Properties predicted by machine learning for known or invented materials (not calculations).

We ran an ML model of a learned potential on non-crystalline silicon yttrium aluminum oxide (Y/(Si+Y+Al) = 0.33, Al/(Si+Y+Al) = 0.18) and found that its density ρ is 3.4 g/cc.
When amorphous Ga88Mg12 oxynitride with 14% N is calculated with an ML model of a learned potential, the density ρ is 4.2 g/cc.
When non-crystalline As–Sb–Te (11 at.% As, 27 at.% Sb and 62 at.% Te) is calculated with an ML model of a learned potential, the density ρ is 5.9 g/cc.
When non-crystalline magnesium silicon aluminum oxide (Si/(Mg+Si+Al) = 0.37, Al/(Mg+Si+Al) = 0.11) is calculated with an ML model of a learned potential, the density ρ is 2.7 g/cc.